Task: estimate the ML-r2SCAN result for V4InGeO2 in P-6m2.
Answer: unscreened Drude plasma energy 2.7 eV

Task: estimate the ML-r2SCAN result for TaZn7Cu14Ge7Mo7 in P4/mmm.
Answer: unscreened Drude plasma energy 3.5 eV

Task: estimate the ML-r2SCAN result for PdAuZn6 in C2/m.
Answer: unscreened Drude plasma energy 7.4 eV

Q: What does ML-r2SCAN give for SrYSi in Cmcm?
A: The unscreened Drude plasma energy is 2.1 eV.

Task: estimate the ML-r2SCAN result for Zr5NbAl4 in P4/mmm.
Answer: unscreened Drude plasma energy 3.4 eV

Task: estimate the ML-r2SCAN result for Y3Ag7B2 in R-3m.
Answer: unscreened Drude plasma energy 3.6 eV

Q: What does ML-r2SCAN give for Sr5PtAg4 in P4/mmm?
A: The unscreened Drude plasma energy is 4.9 eV.

Task: estimate the ML-r2SCAN result for YAu4Ga8 in I4/mmm.
Answer: unscreened Drude plasma energy 5.0 eV

Q: What does ML-r2SCAN give for CaAl2V2ZnCo6 in Cmcm?
A: The unscreened Drude plasma energy is 2.3 eV.

Q: What does ML-r2SCAN give for CaNi2As2 in I4/mmm?
A: The unscreened Drude plasma energy is 4.9 eV.

Q: What does ML-r2SCAN give for Ca3InSn2Ru3Rh12 in Cmmm?
A: The unscreened Drude plasma energy is 3.3 eV.

Task: estimate the ML-r2SCAN result for La3In3Sc2 in Cmcm.
Answer: unscreened Drude plasma energy 1.7 eV

Q: What does ML-r2SCAN give for SrCo6As4 in P-6?
A: The unscreened Drude plasma energy is 1.9 eV.

Q: What does ML-r2SCAN give for HfNb3Ga2C2 in P3m1?
A: The unscreened Drude plasma energy is 3.6 eV.

Q: What does ML-r2SCAN give for SrPd2In2 in C2/m?
A: The unscreened Drude plasma energy is 4.8 eV.

Q: What does ML-r2SCAN give for La2Rh3IrSb4 in P-4m2?
A: The unscreened Drude plasma energy is 3.5 eV.

Q: What does ML-r2SCAN give for YRhPtIn in F-43m?
A: The unscreened Drude plasma energy is 5.7 eV.

Q: What does ML-r²SCAN+rVV10 give for Ta2NS2 in P-3m1?
A: The unscreened Drude plasma energy is 4.3 eV.

Task: estimate the ML-r2SCAN result for YRu2BN in Cmcm.
Answer: unscreened Drude plasma energy 3.8 eV

Q: What does ML-r2SCAN give for ScRhCoGa in Pmmm?
A: The unscreened Drude plasma energy is 2.6 eV.

Q: What does ML-r2SCAN give for InSn3 in I4/mmm?
A: The unscreened Drude plasma energy is 9.8 eV.

Task: estimate the ML-r2SCAN result for Sc2RhGa in P63/mmc.
Answer: unscreened Drude plasma energy 4.0 eV

Task: estimate the ML-r2SCAN result for Zn2Ag7SnAu8 in P-31m.
Answer: unscreened Drude plasma energy 6.9 eV

Task: estimate the ML-r2SCAN result for LaTiTeO6 in P312.
Answer: unscreened Drude plasma energy 1.4 eV

Task: estimate the ML-r2SCAN result for TiAu6Al in C2/m.
Answer: unscreened Drude plasma energy 3.2 eV

Task: estimate the ML-r2SCAN result for Ta4PtN2 in Cmcm.
Answer: unscreened Drude plasma energy 3.6 eV

Task: estimate the ML-r2SCAN result for Sc3RhTe in Cmcm.
Answer: unscreened Drude plasma energy 2.3 eV

Q: What does ML-r2SCAN give for CaY6Sc10In3Pd12 in P-3m1?
A: The unscreened Drude plasma energy is 2.4 eV.

Task: estimate the ML-r2SCAN result for ClIrBeF in P4/nmm.
Answer: unscreened Drude plasma energy 3.6 eV

Q: What does ML-r2SCAN give for GdZn3 in Pnma?
A: The unscreened Drude plasma energy is 3.5 eV.

Q: What does ML-r2SCAN give for W5NbAl4 in P4/mmm?
A: The unscreened Drude plasma energy is 4.3 eV.

Task: estimate the ML-r2SCAN result for Pr6In3Fe4Rh2 in P-6m2.
Answer: unscreened Drude plasma energy 1.9 eV